Within ML-DFT-HSE06, F₆Fe₂Li (P4₂nm) is found to have an ε_inf of 2.54. Within ML-DFT-HSE06, a (010)-oriented CoCr₂O₁₄S₂Y₂ surface (P-1) (from the bulk band edges) is found to have a valence band maximum below the vacuum level of 7.20 eV. a CoSi₂/AlGaN₂(0001) stack was studied in ML-r2SCAN with HSE06 band edges (remark: this method failed a lab check), where its n-type SBH equals 1.44 eV. KNa₃O₁₆Tc₄ (I4₁/a) was studied in ML-DFT-r2SCAN, where its mean κ_lat at 300 K with no phonon–isotope scattering (r2SCAN phonon BTE) equals 0.71 W/(m K). Within ML-r2SCAN, quasi-harmonic to first order, C₆H₁₀N₁₈O₂ (P-1) is found to have a mean linear thermal expansion coefficient at 300 K from r2SCAN of 22.0 ppm/°C. CaF₆LuNa (I-42d) was studied in ML-DFT-r2SCAN, where its average electron effective mass equals 0.56 m0. AgGa₃Pt₄Y₂ (P-4m2) was studied in ML-DFT-r2SCAN, where its bulk modulus equals 136 GPa. Within ML-DFT-r2SCAN, a (311)-oriented MgNiPtTi surface (F-43m) is found to have an energy of adsorption of CO (r²SCAN meta-GGA) of -2.21 eV. HfO₂ covered by Pd₃Mg was studied in ML-DFT-r2SCAN (remark: a learned potential made the glass; this method failed a lab check), where its EWF equals 4.43 eV. Within ML-GW (G0W0@r2SCAN), MnSn2F12 (R3) is found to have a predicted VBM–CBM gap of 6.21 eV. Within ML-r2SCAN+rVV10, Ca(001) on YAlO3(100) (orthorhombic perovskite structure) (remark: this method failed a lab check) is found to have a W_sep of 1.23 J m-2. GeSi₇Ti₈ (P-1) was studied in ML-DFT-r2SCAN, where its shear elastic modulus equals 104 GPa.